* TaZr4Mn5 in Pmm2: ML-DFT (r2SCAN) plasma frequency 2.49 eV
* Nb4Ti3Pd in P4/mmm: ML-DFT (r2SCAN) plasma frequency 4.42 eV